Calculated results with some random noise added

Task: estimate the approximate HSE result for P on Si's site next to Sb on Si's site in diamond cubic Si (Fd-3m).
Answer: complex binding energy for P_Si⁺¹ + Sb_Si⁺¹ → (P_Si-Sb_Si)⁺² (energy cost of separating the pair) -0.78 eV

Q: What does approximate HSE give for Sn_Ga-Sn_Ga in zinc blende gallium arsenide (F-43m)?
A: The complex binding energy for neutral defects (energy cost of separating the pair) is -0.46 eV.

Task: estimate the approximate r²SCAN result for interstitial aluminum diffusion in β-silicon nitride (q = +3).
Answer: migration barrier along [0 0 1] 0.21 eV

Task: estimate the approximate HSE result for Mn_Ga-F_i in alpha-gallium nitride (remark: Mn_Ga–F_i can rearrange into a lower defect).
Answer: (−1/−2) double acceptor level above the valence band 3.66 eV

Task: estimate the approximate HSE result for C on O's site next to Mg on Hf's site in HfZrO4 (Pc) (an ordered alloy) (remark: the host may rearrange around C_O–Mg_Hf(+4); C_O–Mg_Hf(+4) may not be converged; the host may rearrange around C_O(+6); C_O(+6) may not be converged).
Answer: complex binding energy for C_O⁺⁶ + Mg_Hf⁻² → (C_O-Mg_Hf)⁺⁴ (energy cost of separating the pair) 2.9 eV

Task: estimate the approximate HSE result for Ti on Hf's site next to a vacancy of Hf in HfSiO4 (I41/amd) (remark: the host may rearrange around Ti_Hf–v_Hf(+1); the host may rearrange around v_Hf(+1)).
Answer: complex binding energy for Ti_Hf⁰ + V_Hf⁺¹ → (Ti_Hf-V_Hf)⁺¹ (energy cost of separating the pair) 0.76 eV

Q: What does approximate HSE give for Sc_Hf-Cu_i in monoclinic hafnium oxide?
A: The (+2/+1) double donor level above the valence band is 0.78 eV.

Q: What does approximate HSE give for Na_Ca-V_F in calcium fluoride (Fm-3m)?
A: The complex binding energy for Na_Ca⁻¹ + V_F⁻¹ → (Na_Ca-V_F)⁻² (energy cost of separating the pair) is -0.92 eV.

Task: estimate the approximate HSE result for interstitial manganese diffusion in bulk 2H-tungsten disulfide (q = 0, unpaired electrons: 3) (remark: In r2SCAN, at the highest saddle, 1.0 electrons are in levels that lie above the host's conduction edge or under 0.15 eV below it, so they may be the host's, and the defect may not hold this charge there).
Answer: migration energy in the (0 0 1) plane 0.38 eV

Task: estimate the approximate HSE result for F_S-V_Mo in 2H-molybdenum disulfide (remark: F_S–v_Mo(-3) may not be converged; at or just beyond a band edge in HSE06).
Answer: (−2/−3) triple acceptor level above the valence band 1.28 eV

Q: What does approximate HSE give for Si_Ga-Si_Ga in monoclinic gallium oxide?
A: The complex binding energy for Fermi level at the host's own trapped hole's level (energy cost of separating the pair) is 0 eV.

Task: estimate the approximate HSE result for C_Si-V_Si in 4H-silicon carbide (remark: C_Si–v_Si can rearrange into a lower defect; v_Si can rearrange into a lower defect).
Answer: complex binding energy for neutral defects (energy cost of separating the pair) 0.15 eV